Machine-learning estimates for possibly hypothetical materials:

compound & symmetry & functional & conduction-band effective mass [m_0] \\
\hline
Tl$_2$Ti(GaO$_3$)$_2$ & R-3m, rhombohedral & ML-r2SCAN+rVV10 & 0.81 \\
zinc platinum fluoride ZnPtF$_4$ & I4/mcm, tetragonal & ML-DFT-r2SCAN & 0.96 \\
barium magnesium sulfide BaMgS$_2$ & R-3m, rhombohedral & ML-r2SCAN+rVV10, without spin-orbit coupling, over all directions & 0.49 \\
O$_{24}$H$_{36}$N$_{10}$Ni & P-1, triclinic & ML-r2SCAN+rVV10 & 21.2 \\
C2H6FNO4S2 & P21/c & ML-r2SCAN+rVV10 & 2.10 \\
Cs$_9$Rb$_3$GaC$_{11}$O$_8$ & P1, triclinic & ML-r2SCAN+rVV10 & 3.5 \\
ordered Sc$_{0.5}$Ga$_{0.5}$N & P6$_3$mc, hexagonal & ML-DFT-r2SCAN & 0.60 \\
PbDy2Te4 & Pnma, orthorhombic & ML-r2SCAN+rVV10 & 0.56 \\
barium zinc molybdenum nitride Ba$_2$Zn$_7$MoN$_8$ & P-1, triclinic & ML-DFT-r2SCAN & 1.17 \\
thallium indium copper fluoride TlInCu$_2$F$_6$ & R-3, rhombohedral & ML-r2SCAN+rVV10 & 0.77 \\
SrNd2Ga2O7 & P1 & ML-DFT-r2SCAN & 0.47 \\
La2MnZrS6 & P21/c & ML-DFT-r2SCAN & 1.68 \\
C$_{19}$H$_{15}$NO$_2$S & P-1, triclinic & ML-DFT-r2SCAN & 7.4 \\
La$_3$SbO$_7$ & Cmcm, orthorhombic & ML-HSE06 with spin-orbit coupling where it matters, over all directions & 0.65 \\
Mg2Mn2Fe(PO4)3 & P-1 & ML-r2SCAN+U & 2.74 \\
C$_{14}$H$_{16}$N$_2$Cl$_8$Zn & P-1, triclinic & ML-r2SCAN+rVV10 & 6.7 \\